ML estimates for possibly hypothetical materials (not simulated directly).

Within ML-DFT-HSE06, rubidium calcium niobate in P4/mmm is found to have an optical dielectric constant of 3.87.